Task: estimate the ML-DFT (r2SCAN) result for Ni$_5$AgZn$_2$ in I4/mcm.
Answer: lowest plasma frequency 4.00 eV

Task: estimate the ML-DFT (r2SCAN) result for Ti6RhCo in Cmmm.
Answer: wavelength (dip in reflectance) 422 nm

Task: estimate the ML-r²SCAN+rVV10 result for AgAlTe$_2$ (silver aluminum telluride) in Pm.
Answer: predicted least direct gap slope with log volume -0.06 eV

Q: What does ML-DFT (r2SCAN) give for Ba$_7$Pt$_4$Cu in P$\bar{3}$m1?
A: The volume is 37.4 Å³/atom.

Q: What does ML-DFT (r2SCAN) give for Mn$_3$NiGe$_4$ in Cmmm?
A: The highest plasma frequency is 4.18 eV.

Task: estimate the ML-r²SCAN shifted to the HSE06 gap + spin-orbit coupling result for PbTcO$_4$Br in P$\bar{4}$2m.
Answer: birefringence at 589 nm 0.086

Q: What does ML-DFT (r2SCAN) give for Cr2Zn2C in P-3m1?
A: The size of the spin polarisation at Fermi level is 0.7 %.

Task: estimate the ML-DFT (r2SCAN) result for Y$_2$Pt$_4$AlRh$_3$ in P$\bar{4}$m2.
Answer: reflectance (633 nm) 59.8 %

Q: What does ML-DFT (r2SCAN) give for Mg$_4$Ag$_2$Pt in R$\bar{3}$m?
A: The interband ε2 (1.5 eV) is 22.7.

Q: What does ML-DFT (r2SCAN) give for AlAu6Ge in C2/m?
A: The interband ε2 (1.25 eV) is 43.1.

Q: What does ML-r²SCAN, against HSE06's band edges give for interstitial zinc in Ca$_{12}$Al$_{14}$O$_{33}$ (C12A7) in I$\bar{4}$?
A: The defect's deepest level, from the nearer band edge is 0.89 eV.

Q: What does ML-r²SCAN+rVV10 and r²SCAN give for CBr$_3$Cl$_3$S in P2$_1$/c?
A: The electron polaron binding is 59 meV.